Machine-learning estimates for known or invented materials.

Compound; Space group; System; Functional; Remark; Result
HfTh2Al2Co2Rh3; P-43m; -; ML-r²SCAN; -; bulk modulus 142 GPa
Bi1 S3 Y3; C2/m; S_Bi; ML-r²SCAN with HSE06 band edges; further charges may be stable; transition level above valence band (+1/0) 0.4 eV
Ca2AlO3Cl; P4/nmm; -; ML-HSE06, on the structure from r²SCAN; -; electronic permittivity 3.2
monolayer MoSSe (S side down) contacted by Mo(111); -; -; ML-r²SCAN+rVV10 with HSE06 band edges; this method failed a lab check; electron barrier 0.7 eV
Ag3 Al4 As1 O10; P-1; -; ML-r²SCAN; -; shear modulus 59 GPa
C2 Ga1 I1 Zr6; Fm-3m; -; ML-GGA-PBEsol; -; energy of formation -0.6 eV/atom
Al3 Bi1 La4 O12; R-3; -; ML-HSE; -; predicted band gap 4.4 eV
CdZnO (Cd fraction 0.25)/AlGaN (Al fraction 0.0625) interface, (0001) orientation, at the in-plane lattice constant of GaN; -; -; ML-HSE06 + SOC; this method failed a lab check; electron barrier from the first layer into the second 1.0 eV
Cd4ZnS5; Cmc21; (010) surface; ML-r²SCAN+rVV10; -; surface energy 0.5 J/m2
(Nb,W)Ox-inserted amorphous SiO2/HfO2 (inserted cations: 50% Nb, 50% W); -; -; ML-r²SCAN; "a learned potential made the glass; this method failed a lab check; the HfO2 is largely crystalline"; threshold shift -0.22 V
Ga4 Si1; Pmma; -; ML-r²SCAN; -; plasma frequency 8.4 eV
As3 Si1 Zn2; Imm2; -; ML-r²SCAN; -; plasma frequency 3.5 eV
Sr0.5Pb0.5SnO3/SrZrO3 interface, (001) orientation, at the in-plane lattice constant of Ba0.5Sr0.5Hf0.75Ti0.25O3; -; -; an ML model of a dielectric-dependent hybrid + SOC; this method failed a lab check; electron barrier from the first layer into the second 1.8 eV
Fr2BW3O8F7; Cm; -; ML-r²SCAN+rVV10; -; shear modulus 18 GPa
glassy silver-germanium-sulfur (31 at.% Ag, 28 at.% Ge and 41 at.% S); -; -; ML-r²SCAN+rVV10; a learned potential made the glass; density 5.3 g/cm³
β-(In0.125Ga0.875)2O3/β-(Al0.625Ga0.375)2O3 interface, (−201) orientation, at the in-plane lattice constant of β-AlGaO3; -; -; an ML model of a dielectric-dependent hybrid + SOC; this method failed a lab check; electron barrier from the first layer into the second 1.2 eV
Be1 Br9 C2 Sc5; Cm; -; ML-r²SCAN; -; predicted band gap 1.3 eV
BaAlSi; P63/mmc; -; ML-r²SCAN; -; phonon-limited resistivity at 300 K 81 μΩ cm
crystalline AlNb deposited on a-Al2O3; -; -; ML-r²SCAN; a learned potential made the glass; unrelaxed work of separation 2.2 J/m²
glassy Si21.2La8.7Ti4.9O65.2; -; -; an ML model of a learned potential; -; density 3.5 g/cm³
InAlAs (In fraction 0.3125)/InGaAs (In fraction 0.625) interface, (001) orientation, at the in-plane lattice constant of GaAs; -; -; ML-HSE06 + SOC; this method failed a lab check; electron barrier from the first layer into the second -0.7 eV
amorphous S60Sn22Si18 oxide; -; -; ML-r²SCAN+rVV10; a learned potential made the glass; Young's modulus 52 GPa
Al2 Mo3 V3; Pmm2; -; ML-r²SCAN; -; shear modulus 88 GPa
CdGeP2 (cadmium germanium diphosphide); I-42d; Al_Cd, in the growth that favours it most; ML-r²SCAN with HSE06 band edges; further charges may be stable; formation energy with Fermi level in mid gap 0.4 eV